Na3AgSe2 is known to have a room-temperature ML-estimated thermal conductivity κ of 1.8 W/(m K). ZnNdPtO4(OH) is known to have a room-temperature ML-estimated index of refraction of 2.22.